Rough figures, taken from calculations and perturbed at random.

For the energy barrier for three-dimensional migration for Zn migration by the vacancy mechanism in W (Im-3m, bcc, on W's site, paired with a vacancy of W), the approximate r2SCAN value is about 2.58 eV.
Entry for W in Cu at 400 K: approximate r2SCAN grain boundary segregation free energy = about -0.55 eV.
In the case of P substituting for Si in plane 5 (site 4, 4 Si neighbors) at the a-Ti0.50Si0.50/Si interface, sample 14, the dopant segregation energy referenced to the bulk from approximate r²SCAN (VASP, unrelaxed, k points: 4) is about -0.2 eV.
Based on approximate HSE06, the migration energy along [0 0 1] for zirconium interstitial migration in α-quartz germanium dioxide (net charge +4) is estimated at 1.06 eV.
At the approximate HSE06 level, the metastable (−/0) charge transition level below the CBM for a carbon–hafnium defect pair (CO–HfZr) in monoclinic zirconia (P21/c) is about 2.0 eV.
The approximate HSE06 + SOC value of the band offset VBM(CdS0.5625Se0.4375) − VBM(Cd0.8125Mg0.1875Se) for the CdS0.5625Se0.4375/Cd0.8125Mg0.1875Se heterojunction grown on GaSb(110) is -0.19 eV.
